Ca5Zr3MnN7 [P2/m, monoclinic], (10-1)-oriented surface | ML-DFT (r2SCAN) | surface energy: 0.9 J/m2
W2(NO4)3 [P21/c, monoclinic] | ML-r²SCAN+U | formation energy: -1.1 eV/atom
SnPO3F [P21/c, monoclinic], Mo_Sn defect | ML-r²SCAN+rVV10 with HSE06 band edges (remark: further charges may be stable) | transition level above valence band (0/-1): 3.9 eV
Ho2MgSe4 [Fd-3m], interstitial Ho | ML-r²SCAN+rVV10 with HSE06 band edges (remark: further charges may be stable; 4f levels left out) | transition level above valence band (+1/0): 2.1 eV
bilayer CuTe | ML-r²SCAN+rVV10 (remark: this method failed a lab check) | work of separation: 0.34 J/m²
Sc2B3WN7 [P1, triclinic], (01-2)-oriented surface | ML-DFT (r2SCAN) | ionization energy: 5.2 eV
BaSnSiS4 [P21/m, monoclinic] | ML-hybrid DFT (HSE06) | estimated band gap: 2.9 eV
Mg2Ga2Se5 in bilayer form | ML-r²SCAN+rVV10 (remark: this method failed a lab check) | work of separation: 0.25 J/m²
K2W(NO)(NO2)2Br3 [P21/m, monoclinic] | ML-DFT (r2SCAN) | mean electron effective mass: 5 m_e
FrIr(SeO4)2 [C2/m, monoclinic] | ML-r²SCAN+rVV10 | estimated band gap: 1.4 eV
IrTe2/1L-MoSe2 | ML-r²SCAN+rVV10 with HSE06 band edges (remark: this method failed a lab check) | electron barrier: 1.0 eV
amorphous SiO2/HfO2 with an oxide layer of 50% Mg and 50% Gd | ML-DFT (r2SCAN) (remark: a learned potential made the glass; this method failed a lab check; the HfO2 is largely crystalline) | threshold shift: -0.40 V